Machine-learning estimates, not calculations

surrogate r2SCAN gives interstitial Ti (Ti_i) diffusion in monoclinic HfO2 (q = +3) a migration barrier of 2.62 eV.